At the ML-HSE06 with spin–orbit coupling level, the InxGa1−xAs (x = 0.9375)/In0.1875Al0.8125As0.75Sb0.25 heterojunction, coherently strained to (001)-oriented InP (remark: this method failed a lab check) shows a ΔEv (In0.9375Ga0.0625As relative to In0.1875Al0.8125As0.75Sb0.25) of 0.24 eV.
According to ML-HSE06 with spin–orbit coupling, the InP1−xSbx (x = 0.3125)/AlxGa1−xAs (x = 0.4375) heterojunction, coherently strained to (001)-oriented In0.25Ga0.75As (remark: this method failed a lab check) has a ΔEv (InP0.6875Sb0.3125 relative to Al0.4375Ga0.5625As) of 0.62 eV.
At the ML-HSE06 with spin–orbit coupling level, the ZnxMg1−xSe (x = 0.75)/In0.625Al0.25Ga0.125As0.1875P0.8125 heterojunction, coherently strained to (110)-oriented GaAs (remark: this method failed a lab check) shows a ΔEv (Zn0.75Mg0.25Se relative to In0.625Al0.25Ga0.125As0.1875P0.8125) of -0.75 eV.
According to ML-HSE06 with spin–orbit coupling, Zn0.125Mg0.875S0.3125Se0.6875/Zn0.1875Mg0.8125Se on MgSe(001) (remark: this method failed a lab check) has a ΔEv (Zn0.125Mg0.875S0.3125Se0.6875 relative to Zn0.1875Mg0.8125Se) of -0.15 eV.
At the ML-HSE06 with spin–orbit coupling level, the AlAs1−xPx (x = 0.5625)/GaAs heterojunction, coherently strained to (001)-oriented InP (remark: this method failed a lab check) shows a ΔEv (AlAs0.4375P0.5625 relative to GaAs) of -0.68 eV.
According to ML-HSE06 with spin–orbit coupling, the AlxGa1−xSb (x = 0.125)/GaAs1−xSbx (x = 0.8125) heterojunction, coherently strained to (001)-oriented GaSb (remark: this method failed a lab check) has a ΔEv (Al0.125Ga0.875Sb relative to GaAs0.1875Sb0.8125) of -0.03 eV.
According to ML-HSE06 with spin–orbit coupling, the In0.25Ga0.75As0.75Sb0.25/AlxGa1−xSb (x = 0.5625) heterojunction, coherently strained to (001)-oriented InAs (remark: this method failed a lab check) has a ΔEv (In0.25Ga0.75As0.75Sb0.25 relative to Al0.5625Ga0.4375Sb) of 0.01 eV.
According to ML-HSE06 with spin–orbit coupling, the Si1−xGex (x = 0.53125)/Si heterojunction, coherently strained to (001)-oriented AlAs0.375P0.625 (remark: this method failed a lab check) has a ΔEv (Si0.46875Ge0.53125 relative to Si) of 0.37 eV.
At the ML-HSE06 with spin–orbit coupling level, Hg0.125Zn0.875S0.125Se0.875/In0.0625Al0.9375As0.6875P0.3125 on Ge(110) (remark: this method failed a lab check) shows a ΔEv (Hg0.125Zn0.875S0.125Se0.875 relative to In0.0625Al0.9375As0.6875P0.3125) of -0.30 eV.
At the ML-HSE06 with spin–orbit coupling level, the MgxZn1−xO (x = 0.25)/AlxGa1−xN (x = 0.875) heterojunction, coherently strained to (0001)-oriented In0.3125Ga0.6875N (remark: this method failed a lab check) shows a ΔEv (Mg0.25Zn0.75O relative to Al0.875Ga0.125N) of 0.15 eV.
At the ML-HSE06 with spin–orbit coupling level, the In0.25Ga0.75As0.8125P0.1875/ZnS0.3125Se0.4375Te0.25 heterojunction, coherently strained to (001)-oriented GaAs (remark: this method failed a lab check) shows a ΔEv (In0.25Ga0.75As0.8125P0.1875 relative to ZnS0.3125Se0.4375Te0.25) of 0.56 eV.
At the ML-HSE06 with spin–orbit coupling level, the GaAs1−xSbx (x = 0.0625)/AlAs1−xSbx (x = 0.875) heterojunction, coherently strained to (001)-oriented GaAs (remark: this method failed a lab check) shows a ΔEv (GaAs0.9375Sb0.0625 relative to AlAs0.125Sb0.875) of -0.51 eV.
According to ML-HSE06 with spin–orbit coupling, In0.4375Ga0.5625As/GaAs0.875P0.125 on Zn0.75Cd0.25Se(001) (remark: this method failed a lab check) has a ΔEv (In0.4375Ga0.5625As relative to GaAs0.875P0.125) of 0.03 eV.
According to ML-HSE06 with spin–orbit coupling, the InxGa1−xAs (x = 0.625)/InxAl1−xAs (x = 0.3125) heterojunction, coherently strained to (001)-oriented Al0.5625Ga0.4375Sb (remark: this method failed a lab check) has a ΔEv (In0.625Ga0.375As relative to In0.3125Al0.6875As) of 0.22 eV.
At the ML-HSE06 with spin–orbit coupling level, GaAs/Si0.0625Ge0.875Sn0.0625 on GaP(110) (remark: this method failed a lab check) shows a ΔEv (GaAs relative to Si0.0625Ge0.875Sn0.0625) of -0.69 eV.
At the ML-HSE06 with spin–orbit coupling level, GaN/In0.1875Al0.375Ga0.4375N on Al0.5Ga0.5N(10−10) (remark: this method failed a lab check) shows a ΔEv (GaN relative to In0.1875Al0.375Ga0.4375N) of 0.05 eV.
At the ML-HSE06 with spin–orbit coupling level, In0.125Al0.5625Ga0.3125N/AlAs on GaN(0001) (remark: this method failed a lab check) shows a ΔEv (In0.125Al0.5625Ga0.3125N relative to AlAs) of -0.73 eV.
According to ML-HSE06 with spin–orbit coupling, the Si1−xGex (x = 0.3125)/In0.375Al0.25Ga0.375As0.25P0.75 heterojunction, coherently strained to (001)-oriented Si0.75Ge0.25 (remark: this method failed a lab check) has a ΔEv (Si0.6875Ge0.3125 relative to In0.375Al0.25Ga0.375As0.25P0.75) of 0.24 eV.
According to ML-HSE06 with spin–orbit coupling, the InxGa1−xAs (x = 0.5)/In0.0625Al0.9375As0.75P0.25 heterojunction, coherently strained to (001)-oriented GaAs (remark: this method failed a lab check) has a ΔEv (In0.5Ga0.5As relative to In0.0625Al0.9375As0.75P0.25) of 0.79 eV.
According to ML-HSE06 with spin–orbit coupling, the InxAl1−xAs (x = 0.3125)/InP heterojunction, coherently strained to (110)-oriented Si0.5Ge0.5 (remark: this method failed a lab check) has a ΔEv (In0.3125Al0.6875As relative to InP) of 0.06 eV.
At the ML-HSE06 with spin–orbit coupling level, the Al0.625Ga0.375As0.875Sb0.125/In0.0625Ga0.9375As0.9375P0.0625 heterojunction, coherently strained to (001)-oriented In0.0625Al0.8125Ga0.125As0.9375Sb0.0625 (remark: this method failed a lab check) shows a ΔEv (Al0.625Ga0.375As0.875Sb0.125 relative to In0.0625Ga0.9375As0.9375P0.0625) of -0.18 eV.
According to ML-HSE06 with spin–orbit coupling, the InAs1−xPx (x = 0.8125)/AlAs1−xSbx (x = 0.4375) heterojunction, coherently strained to (110)-oriented InP (remark: this method failed a lab check) has a ΔEv (InAs0.1875P0.8125 relative to AlAs0.5625Sb0.4375) of -0.25 eV.
According to ML-HSE06 with spin–orbit coupling, the InxGa1−xP (x = 0.625)/In0.3125Al0.375Ga0.3125As0.8125P0.1875 heterojunction, coherently strained to (110)-oriented GaAs (remark: this method failed a lab check) has a ΔEv (In0.625Ga0.375P relative to In0.3125Al0.375Ga0.3125As0.8125P0.1875) of -0.25 eV.
At the ML-HSE06 with spin–orbit coupling level, the AlSb/InAs1−xSbx (x = 0.25) heterojunction, coherently strained to (110)-oriented Hg0.25Cd0.75Se (remark: this method failed a lab check) shows a ΔEv (AlSb relative to InAs0.75Sb0.25) of -0.06 eV.